an ML model of a learned potential predicts that amorphous germanium-arsenic-sulfur (28 at.% Ge, 25 at.% As and 47 at.% S) has a density ρ of 3.36 g cm⁻³.

ML-r²SCAN gives amorphous cobalt-molybdenum-boron (60 at.% Co, 17 at.% Mo and 23 at.% B) (remark: a learned potential made the glass) a density ρ of 8.69 g cm⁻³.

ML-r2SCAN+rVV10 gives Fm-3m TiC(100) on Fm-3m PbS(100), fit 2 (remark: this method failed a lab check) an ideal work of separation (W_sep) of 0.78 J/m².

an ML model of a dielectric-dependent hybrid+SOC predicts that LaAl0.75Sc0.25O3/NaTa0.5Sb0.5O3 on BiInO3(001) (remark: this method failed a lab check) has a conduction-band edge of NaTa₀.₅Sb₀.₅O₃ above that of LaAl₀.₇₅Sc₀.₂₅O₃ of -1.62 eV.

ML-r²SCAN gives orthorhombic Na₂Sr₂CaSnO₆ (No. 70) a G-modulus of 57 GPa.

ML-HSE06+SOC predicts that In0.9375Al0.0625As0.8125Sb0.1875/InAs on GaSb(001) (remark: this method failed a lab check) has a conduction-band edge of InAs above that of In₀.₉₃₇₅Al₀.₀₆₂₅As₀.₈₁₂₅Sb₀.₁₈₇₅ of -0.12 eV.

ML-r²SCAN predicts that tetragonal Dy₅Ni₄Si₁₀ (No. 127) has an enthalpy of formation of -0.80 eV per atom.

ML-r2SCAN+rVV10 gives amorphous Si₁₅.₂Na₈.₉Zr₈.₁P₄.₈O₆₃ (remark: a learned potential made the glass) a tensile modulus of 61 GPa.

ML-r²SCAN gives the a-SiO₂/a-HfO₂ interface with V–P oxide interlayer (cation ratio 75:25) (remark: a learned potential made the glass; this method failed a lab check; the HfO2 is largely crystalline) a change in threshold voltage of -0.303 V.

ML-r²SCAN predicts that the (001) monoclinic Sc₆TeSe₂ surface (No. 14) has a S adsorption energy (r2SCAN) of -3.88 eV.

ML-r2SCAN+rVV10 gives monoclinic Cs₃Tl₄Br₉ (No. 14) an incompressibility of 16.2 GPa.

ML-HSE06+SOC predicts that the Al₀.₁₂₅Ga₀.₈₇₅As₀.₅₆₂₅Sb₀.₄₃₇₅/Al₀.₁₈₇₅In₀.₈₁₂₅P heterojunction grown on Al₀.₆₈₇₅Ga₀.₃₁₂₅P(001) (remark: this method failed a lab check) has a conduction-band edge of Al₀.₁₈₇₅In₀.₈₁₂₅P above that of Al₀.₁₂₅Ga₀.₈₇₅As₀.₅₆₂₅Sb₀.₄₃₇₅ of -0.10 eV.

ML-r²SCAN predicts that In₂AsP(001) covered by Y₅Ge₃ has a γ_int of -1.15 J/m².

ML-rev-vdW-DF2 gives triclinic HfSc₄C₂S₂Cl₂ (No. 2) an enthalpy of formation of -1.61 eV per atom.

ML-r2SCAN+rVV10 predicts that amorphous P₉.₄Nb₈.₅Zr₇.₂B₆.₃O₆₈.₆ (remark: a learned potential made the glass) has a density ρ of 3.58 g cm⁻³.

ML-HSE06+SOC predicts that the GaAs₀.₈₇₅Sb₀.₁₂₅/GaP heterojunction grown on In₀.₅₆₂₅Ga₀.₄₃₇₅As(110) (remark: this method failed a lab check) has a valence-band edge of GaAs₀.₈₇₅Sb₀.₁₂₅ above that of GaP of 0.34 eV.

ML-r²SCAN gives orthorhombic GdMnFe₂Al₂ (No. 65) an electrical resistivity at 300 K of 39.7 uOhm cm.

ML-r²SCAN gives crystalline TaRuN₂ deposited on amorphous Al₂O₃, interfacial oxygen 2 nm⁻² (remark: a learned potential made the glass) an unrelaxed work of separation of 2.58 J/m².

ML-r2SCAN+U gives triclinic PtTaY₂O₆ (No. 1) (at 300 K) a monoisotopic lattice thermal conductivity of 3.9 W/(m K).

ML-r2SCAN+rVV10 with HSE06 band edges predicts that P63/mmc Tl(10-10) on I4/mmm Ca4As2O(001) (remark: this method failed a lab check) has a Schottky barrier height for electrons of 0.79 eV.

ML-HSE06 gives triclinic C₁₄Tl₁₈O₁₂Cu₂Zn (No. 1) an estimated electronic band gap of 1.34 eV.

ML-HSE06+SOC gives the Si₀.₂₈₁₂₅Ge₀.₇₁₈₇₅/Si₀.₇₅Ge₀.₂₅ heterojunction grown on GaP₀.₁₈₇₅Sb₀.₈₁₂₅(110) (remark: this method failed a lab check) a valence-band edge of Si₀.₂₈₁₂₅Ge₀.₇₁₈₇₅ above that of Si₀.₇₅Ge₀.₂₅ of 0.25 eV.

ML-r²SCAN predicts that tetragonal Li₂PbGeSe₄ (No. 121) has an electron effective mass m* of 0.45 m_e.

ML-r2SCAN with HSE06 band edges predicts that La on the Ba site in trigonal barium zincate (BaZnO₂) (No. 152) (in the growth that favours it most) (remark: further charges may be stable) has an energy of defect formation with the Fermi level at the gap centre of -0.49 eV.